Approximate values from a learned model:

When GaMnCrTa in F-43m, cubic is calculated with ML-DFT-r2SCAN, the shear modulus G is 120 GPa.

When Zr2NiTe2 in P63/mmc is calculated with ML-DFT-r2SCAN, the shear modulus G is 26.5 GPa.

When an yttrium vacancy (V_Y) in Ti3Mg2YS8 in R-3m, rhombohedral (in the growth limit that most favours this defect) is calculated with ML-r2SCAN with HSE06 band edges (remark: further charges may be stable), the formation energy for EF in the middle of the band gap is 1.29 eV.

When La2O3-doped SiO2 glass (3.6 mol% La2O3) is calculated with ML-DFT-r2SCAN (remark: a learned potential made the glass), the predicted bandgap with tail states is 4.86 eV.